These calculated values have been blurred a little, so none is exact

Crystal & Space group & System & Functional & Remark & Result \\
\hline
HfO2 & Pca2_1 & Zr replacing Hf neighboring C replacing O (Zr_Hf–C_O) & approximate hybrid DFT (HSE06) & - & transition level above valence band (+3/+1) 3.75 eV \\
alpha-Al2O3 & - & Ge replacing Al neighboring C replacing O (Ge_Al–C_O) & approximate hybrid DFT (HSE06) & C_O–Ge_Al(+7) can rearrange into a lower defect; C_O–Ge_Al(+7) is lower with its parts further apart; C_O–Ge_Al(+7) may not be converged; C_O–Ge_Al(+5) may not be converged; the host may rearrange around C_O–Ge_Al(+7) & transition level above valence band (+7/+5) -0.17 eV \\
GaInO4Zn & P2/m & vacancy on the Ga sublattice neighboring antisite Zn on the Ga sublattice (V_Ga–Zn_Ga), an ordered alloy & approximate hybrid DFT (HSE06) & Zn_Ga–v_Ga(+1) can rearrange into a lower defect; the host may rearrange around Zn_Ga–v_Ga(+1); the host may rearrange around Zn_Ga–v_Ga(0) & transition level above valence band (+1/0) 1.1 eV \\
monoclinic O2Zr & P2_1/c & N replacing O neighboring Ca replacing Zr (N_O–Ca_Zr) & approximate hybrid DFT (HSE06) & Ca_Zr–N_O(+5) may not be converged & transition level above valence band (+5/+3) 0.66 eV \\
2H-S2W & P6_3/mmc & O replacing S neighboring Mo replacing W (O_S–Mo_W) & approximate hybrid DFT (HSE06) & - & binding energy (positive if they attract) (Fermi level at the valence band's top) 0.06 eV \\